Rough figures, taken from calculations and perturbed at random.

Method: approximate r2SCAN+rVV10 with HSE06 band edges; property: E_c(RbCaF₃) - E_c(GaSb); structure: a RbCaF₃(110)/GaSb(110) stack; value: 1.80 eV.
The approximate r2SCAN+rVV10 with HSE06 band edges prediction for the E_c(ZrO₂) - E_c(Ba₂HfS₄) of a tetragonal ZrO₂(001)/Ba₂HfS₄(001) stack is about 1.64 eV.
Using approximate r2SCAN+rVV10 with HSE06 band edges, we find that the E_c(RbCl) - E_c(La₂O₃) for a RbCl(110)/cubic La₂O₃(110) stack is about -0.5 eV.
The approximate r2SCAN+rVV10 with HSE06 band edges prediction for the E_c(ZnF₂) - E_c(CaF₂) of a ZnF₂(110)/CaF₂(110) stack is -2.5 eV.
The E_c(SiO₂) - E_c(Bi₂O₂Te) that approximate r2SCAN+rVV10 with HSE06 band edges assigns to a SiO₂(110) [I4̄2d]/Bi₂O₂Te(101) stack is about 4.07 eV.
Our approximate r2SCAN+rVV10 with HSE06 band edges estimate of the E_c(MgF₂) - E_c(Ba₄Ta₂O₉) for a MgF₂(110)/Ba₄Ta₂O₉(101̄2) stack is about -0.31 eV.
For a BeS(110)/tetragonal HfO₂(001) stack, approximate r2SCAN+rVV10 with HSE06 band edges gives the E_c(BeS) - E_c(HfO₂) as about -0.17 eV.
Next is an Ag₂O(100)/Sm₂O₂S(0001) stack (remark: 4f levels left out), where approximate r2SCAN+rVV10 with HSE06 band edges puts the E_c(Ag₂O) - E_c(Sm₂O₂S) at about -3.02 eV.
For a ZrMo₂O₈(001)/PbZrO₃(100) stack, the approximate r2SCAN+rVV10 with HSE06 band edges E_c(ZrMo₂O₈) - E_c(PbZrO₃) is about -2.56 eV.
In this work, the E_c(CaS) - E_c(Ta₃N₅) for a CaS(100)/Ta₃N₅(001) stack at the approximate r2SCAN+rVV10 with HSE06 band edges level is 0.84 eV.
